Output of a DFT surrogate for real and hypothetical materials (not simulated directly):

Crystal  Functional  Remark  Electron barrier [eV]
AlGaAs2 with an amorphous Ti0.9Sc0.1O1.95 overlayer  ML-r2SCAN with hybrid band edges  a learned potential made the glass; this method failed a lab check  -0.1
GaN with an amorphous TiBaO3 overlayer  ML-r2SCAN with hybrid band edges  a learned potential made the glass; this method failed a lab check  1.8
amorphous BeCaO2 on monolayer WS2  ML-r2SCAN with hybrid band edges  a learned potential made the glass; this method failed a lab check  3.4
4H-SiC with an amorphous Sm0.8Al0.2O1.5 overlayer  ML-r2SCAN with hybrid band edges  a learned potential made the glass; this method failed a lab check; 4f levels left out  0.2